ML estimates for real and hypothetical materials

crystal & symmetry & system & method & adsorption energy of CO calculated with the RPBE functional [eV] \\
\hline
V48Ga8P7N & Pa-3 & (211) surface & ML-RPBE & -2.60 \\